ML-r2SCAN meta-GGA gives a-BaO-HfO2 (49 mol% HfO2, balance BaO) (remark: a learned potential made the glass) a static dielectric constant of 15.
ML-r2SCAN meta-GGA gives amorphous Si58B42 oxynitride with 38% N (remark: a learned potential made the glass) a static dielectric constant of 4.8.
ML-r2SCAN meta-GGA gives a-ZnO-ZrO2-In2O3-Ga2O3 (33.1 mol% ZrO2, 13 mol% In2O3 and 5.3 mol% Ga2O3, balance ZnO) (remark: a learned potential made the glass) a static dielectric constant of 17.
ML-r2SCAN meta-GGA gives a-B2O3-MgO-Sc2O3 (42.4 mol% B2O3 and 9.1 mol% Sc2O3, balance MgO) (remark: a learned potential made the glass) a static dielectric constant of 7.4.